Machine-learning estimates, not calculations

{"formula": "wurtzite AlN", "case": "C on N's site next to interstitial C", "xc": "ML-predicted HSE06", "binding energy (positive if they attract) (Fermi level at mid-gap) [eV]": 2.16}
{"formula": "SiGe, ordered as zinc blende (the real alloy is random)", "case": "N on the Ge site beside B on the Ge site", "xc": "estimated HSE06", "binding energy of the -1 complex [eV]": -0.02}
{"formula": "zinc-blende BAs", "case": "F on As's site next to interstitial N", "xc": "surrogate HSE06", "binding energy for F_As(0) + N_i(-1) → F_As–N_i(-1) [eV]": 2.18}
{"formula": "silicon", "case": "C_i-Mn_i complex", "xc": "ML-predicted HSE06", "Fermi-level-dependent binding energy at the valence band's top [eV]": 1.4}
{"formula": "α-quartz SiO2", "case": "nearest-neighbor pair of substitutional S on the O sublattice and substitutional Ga on the O sublattice", "xc": "estimated HSE06", "complex binding energy with E_F at the conduction band's bottom [eV]": 0.7}
{"formula": "hafnon (HfSiO4)", "case": "Ga_Hf substitution paired with a V_Hf vacancy", "xc": "ML-estimated HSE06", "neutral-state association energy [eV]": 1.09}
{"formula": "wurtzite ZnO", "sg": "P63mc", "case": "first-neighbour pair formed by Cu occupying one Zn site and Ge occupying one Zn site", "xc": "estimated HSE06", "binding energy (positive if they attract) (Fermi level at the conduction band's bottom) [eV]": 0.62}
{"formula": "polar orthorhombic HfO2", "case": "Be on Hf's site next to interstitial H", "xc": "estimated HSE06", "binding energy of the +2 complex [eV]": 0.81}